1. Zr₂MoBCN in Cmcm, (010) surface plane: ML-RPBE ΔE_ads(COOH) at the RPBE level -0.77 eV
2. Ca16ZnPd2RhAu2 in P63mc, (10-12) surface: ML-RPBE DFT (RPBE) adsorption energy for H* -0.55 eV
3. Na₅ReO₆ in C2/m, (31-1) surface plane: an ML model of the study of adsorption in HSE06 (starting from r2SCAN's structures) E_ads of OH (HSE06) 1.00 eV
4. Sr₄Au₃Bi in I4/mmm, (001) surface plane: ML-RPBE DFT (RPBE) adsorption energy for N* 0.90 eV
5. Zn2SbN3 in Cc, (010) surface: ML-RPBE ΔE_ads(CO) at the RPBE level -0.84 eV
6. TiNb₄S₄ in R-3m, (10-14) surface plane: ML-r²SCAN r²SCAN adsorption energy of OH -1.56 eV
7. Ag₂CdBi in Pmm2, (001) surface plane: ML-RPBE DFT (RPBE) adsorption energy for O* 1.49 eV
8. ScBP₂ in I-42d, (100) surface plane: ML-r²SCAN r²SCAN adsorption energy of CH₃ 0.17 eV
9. PtSb in Pnma, (011) surface plane: an ML model of the study of adsorption in HSE06+D4 (starting from r2SCAN's structures) E_ads of H₂O (HSE06+D4) -0.36 eV
10. MoCoSi in Cmcm, (130) surface plane: ML-RPBE DFT (RPBE) adsorption energy for H* -0.68 eV
11. Mn₃Pd₈ in C2/m, (113) surface plane: ML-r²SCAN r²SCAN adsorption energy of NH₃ -0.96 eV
12. Ho₃TaC₄ in Cmmm, (010) surface plane: ML-r²SCAN DFT-r2SCAN adsorption energy of atomic sulfur -2.67 eV
13. Dy₄Ni₃Si in Pmm2, (001) surface plane: ML-RPBE DFT (RPBE) adsorption energy for N* -1.06 eV
14. V₁₃Mo₃ in Amm2, (001) surface plane: ML-BEEF-vdW, on RPBE's structures BEEF-vdW hydrogen adsorption energy E_ads -0.83 eV
15. Ac₅Rh₂ in C2/c, (11-2) surface plane: ML-r²SCAN r²SCAN adsorption energy of HCOO -3.81 eV
16. In2Zr3Ga in R-3m, (0001) surface: an ML model of the study of adsorption in HSE06 (starting from r2SCAN's structures) hydrogen adsorption energy calculated with the HSE06 hybrid functional -1.01 eV